# Values estimated by a neural network (not calculations)

ML-r2SCAN predicts that NaNiSiO3(OH) (P21) has a density of states effective mass for electrons of 0.62 m0.